These calculated values have been blurred a little, so none is exact.

Approximate HSE06 predicts the 3D migration barrier for Nᵢ migration in cubic GaAs (gallium arsenide) (F4̄3m, zinc-blende, singly negative) to be 1.23 eV.
The approximate r2SCAN prediction for the interface segregation energy with respect to a bulk-like site in Si₀.₂₅Ge₀.₇₅ of Ge on (001)-oriented Si₀.₂₅Ge₀.₇₅ with In occupying Ge or Si lattice sites at the interface (1.59×10¹⁴ per cm²) (remark: the alloy is an ordered stand-in) is -0.1 eV.
Estimated electron barrier height for a film of RhSn₂ on AlGaN₂(0001̄) (remark: this method failed its lab check) (approximate r2SCAN with HSE06 band edges): 2.77 eV.
In approximate r2SCAN, the metastable (2-/3-) triple acceptor level above the valence band associated with La incorporated on the Hf sublattice complexed with Sr incorporated on the Hf sublattice in monoclinic HfZrO₄ (HZO) (Pc, an ordered alloy) is 0.54 eV.
Result for the LaOCl/antimonene vdW heterojunction, approximate r2SCAN+rVV10 with HSE06 band edges level, conduction-band edge of the top layer above that of the bottom layer: 1.3 eV.
For reference, the approximate HSE06 association energy (neutral defects, positive means attraction) for Al incorporated on the La sublattice complexed with interstitial O in hexagonal lanthana is about -0.60 eV.
The approximate HSE06 value of the (0 0 1) in-plane migration barrier for Alᵢ migration in hexagonal GaN (gallium nitride) (P6₃mc, wurtzite, singly positive) is about 1.5 eV.
